Task: estimate the ML-r2SCAN meta-GGA result for orthorhombic Ca$_{4}$CoBN$_{5}$ [Pmn2$_{1}$].
Answer: k²_max (thickness-shear mode) 5.3 %

Task: estimate the ML-r2SCAN meta-GGA result for tetragonal AgAlGeO$_{4}$ [I$\bar{4}$].
Answer: k²_max (thickness-shear mode) 4.7 %